Properties predicted by machine learning for possibly hypothetical materials (not simulated directly):

A neutral vacant O site in BaTeO3 (barium tellurite) (space group Pm-3m) (O-rich) was studied in ML-r²SCAN, where its formation energy equals 2.30 eV.
A neutral vacant Pb site in lead zirconium oxide PbZr2O6 (space group Pbam) (Pb-rich) was studied in ML-r²SCAN, where its formation energy equals 7.38 eV.
A neutral vacant Te site in BaPdTe2O7 (space group Ama2) (Te-rich) was studied in ML-r²SCAN, where its formation energy equals 5.26 eV.
A neutral O vacancy in C3H2KN5O5 (space group P21/c) (O-rich) was studied in ML-r²SCAN, where its formation energy equals 0.97 eV.
A neutral vacant Mn site in manganese nickel germanide MnNi5Ge3 (space group P6_3/mcm) (Mn-rich) was studied in ML-r²SCAN, where its formation energy equals 0.32 eV.
Within ML-r²SCAN+rVV10, a neutral vacant Cd site in manganese cadmium selenide MnCd3Se4 (space group P-43m) (Cd-rich) is found to have a formation energy of 3.48 eV.
Within ML-r²SCAN, a neutral vacant Sc site in Ba-Sr-Sc compound Ba6Sr2Sc (space group C2/m) (Sc-rich) is found to have a formation energy of 0.45 eV.
A neutral vacant Ag site in Ba-Mg-Ag compound Ba12MgAg5 (space group P-42_1m) (Ag-rich) was studied in ML-r²SCAN, where its formation energy equals 0.36 eV.
A neutral vacant Ag site in Cs2AgTaTeS3 (space group Cc) (Ag-rich) was studied in ML-r²SCAN+rVV10, where its formation energy equals 1.36 eV.
Within ML-r²SCAN, a neutral vacant Se site in Ca3Cd2As2Se2 (space group Pnnm) (Se-rich) is found to have a formation energy of 4.64 eV.
Within ML-r²SCAN+rVV10, a neutral C vacancy in Th2BC (space group C2/m) (C-rich) is found to have a formation energy of 1.48 eV.
Within ML-r²SCAN, a neutral O vacancy in Ba7Nb8O24 (space group Pm-3m) (O-rich) is found to have a formation energy of 6.78 eV.
A neutral vacant Sn site in strontium tin telluride Sr4SnTe5 (space group I4) (Sn-rich) was studied in ML-r²SCAN+rVV10, where its formation energy equals 2.04 eV.
Within ML-r²SCAN+rVV10, a neutral vacant Mn site in ordered MnTe0.875S0.125 (space group P-1) (Mn-rich) is found to have a formation energy of 0.96 eV.
Within ML-r²SCAN, a neutral vacant Ag site in yttrium silver telluride Y2AgTe (space group Cmcm) (Ag-rich) is found to have a formation energy of 1.36 eV.
Within ML-r²SCAN, a neutral vacant O site in Rb2BaGa2I2O10 (space group C222_1) (O-rich) is found to have a formation energy of 1.90 eV.